Estimates for ideal, clean interfaces

Hf(10-10)/Ru4Si3(001) by ML-estimated r2SCAN+rVV10 → work of separation per unit area 4.66 J m-2
Ac(110)/Ba2SnO4(001) by ML-estimated r2SCAN+rVV10 (remark: this method failed a lab check: work of separation) → work of separation per unit area 1.01 J m-2
La2O2Te(103)/SnSe(100) [Pnma] by ML-estimated r2SCAN+rVV10 → work of separation per unit area 0.6 J m-2
PdSi(101)/Ta4N5(100) by ML-estimated r2SCAN+rVV10 → work of separation per unit area 2.21 J m-2
Pt2Ge(10-10)/BiPO4(10-10) by ML-estimated r2SCAN+rVV10 (remark: this method failed a lab check: work of separation) → work of separation per unit area 0.81 J m-2
P63/mmc Mo2GaC(10-12) on Fm-3m Pb(111) by ML-estimated r2SCAN+rVV10 → work of separation per unit area 1.82 J m-2
P4/nmm PbBrF(001) on R-3m TlBiS2(0001) by ML-estimated r2SCAN+rVV10 → work of separation per unit area 0.22 J m-2
P63/mmc Ti2GaN(0001) on C2/m As2Te3(201) by ML-estimated r2SCAN+rVV10 (remark: this method failed a lab check: work of separation) → work of separation per unit area 3.35 J m-2
WN(10-12)/InTe(110) by ML-estimated r2SCAN+rVV10 → work of separation per unit area 2.29 J m-2
LaPb3(110)/W5Si3(110) by ML-estimated r2SCAN+rVV10 → work of separation per unit area 2.37 J m-2
Pm-3n Mo3Si(100) on Pnma ScAlO3(100) by ML-estimated r2SCAN+rVV10 (remark: this method failed a lab check: work of separation) → work of separation per unit area 1.85 J m-2
Sc(0001)/YVO4(110) (zircon structure) by ML-estimated r2SCAN+rVV10 (remark: this method failed a lab check: a work of adhesion's change between two substrates) → interface separation energy 2.49 J m-2
P63/mmc NbSe2(0001) on C2/m ZnV2O6(10-1) by ML-estimated r2SCAN+rVV10 (remark: this method failed a lab check: work of separation) → work of separation per unit area 0.3 J m-2
Ni3Se2(01-12)/FeSi(110) by ML-estimated r2SCAN+rVV10 (remark: this method failed a lab check: work of separation) → work of separation per unit area 2.41 J m-2
P63/mmc Ti2AlC(0001) on I4/mmm NbGa3(112) by ML-estimated r2SCAN+rVV10 → work of separation per unit area 3.98 J m-2
Ni3B(010)/YCu5(0001) by ML-estimated r2SCAN+rVV10 → work of separation per unit area 4.47 J m-2
PaIr3(100)/SnF4(001) by ML-estimated r2SCAN+rVV10 (remark: this method failed a lab check: work of separation) → work of separation per unit area 1.75 J m-2
ZrB12(111)/IrO2(101) by ML-estimated r2SCAN+rVV10 → work of separation per unit area 4.61 J m-2
Zr2Se(010)/LiPd(10-10) by ML-estimated r2SCAN+rVV10 → work of separation per unit area 3.18 J m-2
tetragonal YSi2(103)/HfIr3(100) by ML-estimated r2SCAN+rVV10 → work of separation per unit area 5.95 J m-2
Sn(100)/ZnTiO3(10−14) (ilmenite structure) by ML-estimated r2SCAN+rVV10 (remark: this method failed a lab check: a work of adhesion's change between two substrates) → interface separation energy 0.53 J m-2
Fm-3m YH2(111) on R-3m CdCl2(0001) by ML-estimated r2SCAN+rVV10 (remark: this method failed a lab check: work of separation) → work of separation per unit area 0.61 J m-2
TiH2(101)/CuAl2(211) by ML-estimated r2SCAN+rVV10 → work of separation per unit area 1.93 J m-2
K2HgO2(001)/ZnSe(100) by ML-estimated r2SCAN+rVV10 → work of separation per unit area 0.71 J m-2